Surrogate-model predictions

1. tetragonal Cr5B3(112) on top of orthorhombic BaZnOS(001): estimated r2SCAN+rVV10 (remark: this method failed a lab check: work of separation) ideal work of separation 1.65 J/m^2
2. tetragonal Mn2Au(110) on top of hexagonal NbAu2(10-10): estimated r2SCAN+rVV10 ideal work of separation 3.48 J/m^2
3. P63/mmc Tm(10-11) on I-42d MgSiAs2(110): estimated r2SCAN+rVV10 (remark: this method failed a lab check: work of separation) ideal work of separation 2.5 J/m^2
4. hexagonal Nb2AlC(0001) on top of rhombohedral RbDyO2(0001): estimated r2SCAN+rVV10 (remark: this method failed a lab check: work of separation) ideal work of separation 0.48 J/m^2
5. TiAl(101)/NbSi2(0001) (C40 type) interface: estimated r2SCAN+rVV10 (remark: this method has passed no lab check, and failed one on pairs that react) ideal work of separation 4.11 J/m^2
6. cubic Cs2ZrCl6(111) on top of cubic HfO2(111): estimated r2SCAN+rVV10 ideal work of separation 0.37 J/m^2
7. rhombohedral Ge4As2Te7(0001) on top of rhombohedral Ba2PCl(0001): estimated r2SCAN+rVV10 ideal work of separation 0.18 J/m^2
8. hexagonal Sc5Ge3(0001) on top of rhombohedral TlSbTe2(01-12): estimated r2SCAN+rVV10 (remark: this method failed a lab check: work of separation) ideal work of separation 1.85 J/m^2
9. hexagonal VP(10-10) on top of TaN(10-10) (P-6m2): estimated r2SCAN+rVV10 ideal work of separation 1.26 J/m^2
10. orthorhombic Ti2Se(110) on top of cubic ZrO2(111): estimated r2SCAN+rVV10 (remark: this method failed a lab check: work of separation) ideal work of separation 2.14 J/m^2
11. I4/mmm Pa(110) on P6/mmm LaCu2(10-11): estimated r2SCAN+rVV10 ideal work of separation 2.67 J/m^2
12. orthorhombic Mg2SiO4(010) on top of cubic BAs(110): estimated r2SCAN+rVV10 ideal work of separation 1.35 J/m^2
13. hexagonal Nb3S4(10-10) on top of cubic ScPt3(110): estimated r2SCAN+rVV10 ideal work of separation 2.43 J/m^2
14. tetragonal In(001) on top of cubic LaMg3(100): estimated r2SCAN+rVV10 ideal work of separation 1.87 J/m^2
15. rhombohedral LiRhO2(10-14) on top of orthorhombic Sr3Sn2O7(100): estimated r2SCAN+rVV10 ideal work of separation 1.05 J/m^2
16. cubic ZrB12(110) on top of cubic V(110): estimated r2SCAN+rVV10 ideal work of separation 5.98 J/m^2
17. hexagonal Co(0001) on top of orthorhombic BaAu2P4(011): estimated r2SCAN+rVV10 (remark: this method failed a lab check: work of separation) ideal work of separation 2.09 J/m^2
18. cubic Ir(100) on top of tetragonal Hf2Si(211): estimated r2SCAN+rVV10 ideal work of separation 6.15 J/m^2
19. rhombohedral Bi3Se4(0001) on top of orthorhombic NiSi(111): estimated r2SCAN+rVV10 ideal work of separation 1.45 J/m^2
20. Fm-3m Th(100) on P-3m1 HfS2(0001): estimated r2SCAN+rVV10 (remark: this method failed a lab check: work of separation) ideal work of separation 1.65 J/m^2
21. monoclinic Ag2SiS3(001) on top of tetragonal Sr4As2O(001): estimated r2SCAN+rVV10 ideal work of separation 0.92 J/m^2
22. hexagonal GaN(10-10) on top of cubic RbI(100): estimated r2SCAN+rVV10 ideal work of separation 0.7 J/m^2
23. Pbca HfO2(010) on C2/c YNbO4(010): estimated r2SCAN+rVV10 ideal work of separation 2.72 J/m^2
24. tetragonal Ta4N5(001) on top of cubic MgO(100): estimated r2SCAN+rVV10 (remark: this method failed a lab check: work of separation) ideal work of separation 0.84 J/m^2